AgTa0.75Nb0.25O3/KNbO3 on CaZr0.75Ti0.25O3(001) was studied in an ML model of a dielectric-dependent hybrid + spin-orbit coupling (remark: this method failed a lab check), where its conduction band offset ΔEc (positive if lower in AgTa0.75Nb0.25O3) equals -0.47 eV.